Machine-learning estimates, not calculations

| crystal | symmetry | system | method | binding energy of the complex ((Cl_O–Zn_Sn)^+ formed from Cl_O^+ + Zn_Sn^0, > 0 is attractive) [eV] |
|---|---|---|---|---|
| rutile SnO2 | P42/mnm | Cl on O's site next to Zn on Sn's site | surrogate HSE06 | 1.49 |